# Output of a DFT surrogate for known or invented materials

Within ML-r2SCAN+rVV10, the SrAlGaHg₃Se₇ (001) surface (Cm, no. 8) is found to have an IP of 5.52 eV. The (011) surface of K3CrS4 (Fmm2) was studied in ML-r2SCAN+rVV10, where its IP equals 3.74 eV. Within ML-DFT-r2SCAN, the Mg₃InPTe₃ (112̄0) surface (R3m, no. 160) is found to have an IP of 5.67 eV. Within ML-DFT-r2SCAN, the (110) surface of BeNiHfS4 (P4122) is found to have an IP of 5.95 eV. The (10-12) surface of Mg4Ru2O9 (P-3c1) was studied in ML-DFT-r2SCAN, where its IP equals 5.71 eV. The (010) surface of Ra6MgCo3O14 (P2/c) was studied in ML-DFT-r2SCAN, where its IP equals 3.55 eV. the Sr₇Zn₂As₂Te₆ (001) surface (Pmmm, no. 47) was studied in ML-r2SCAN+rVV10, where its IP equals 3.90 eV. Within ML-r2SCAN+rVV10, the (001) surface of TlBa2Ta3O10 (P4/mmm) is found to have an IP of 5.98 eV. Within ML-r2SCAN+rVV10, the (210) surface of RbY3F10 (Fm-3m) is found to have an IP of 8.41 eV. The (111) surface of Mn2Ge (Fm-3m) was studied in ML-DFT-r2SCAN, where its IP equals 4.01 eV. A (101̄2)-oriented surface of strontium magnesium sulfide Sr₂MgS₃ (P3̄m1, no. 164) was studied in ML-DFT-r2SCAN, where its IP equals 4.80 eV. The (10-2) surface of LaBi3S6 (P21/m) was studied in ML-DFT-r2SCAN, where its IP equals 5.57 eV. A (101̄0)-oriented surface of manganese scandium aluminum selenide MnScAlSe₄ (P3m1, no. 156) was studied in ML-r2SCAN+rVV10, where its IP equals 5.36 eV. Within ML-r2SCAN+U, a (310)-oriented surface of iron titanium oxide FeTi₂O₆ (P4₂/mnm, no. 136) is found to have an IP of 7.27 eV. Within ML-DFT-r2SCAN, the ZnAlSbTe (010) surface (Pmn2₁, no. 31) is found to have an IP of 5.01 eV. Within ML-DFT-r2SCAN, a (100)-oriented surface of sodium niobium oxide NaNbO₃ (Pcca, no. 54) is found to have an IP of 5.85 eV.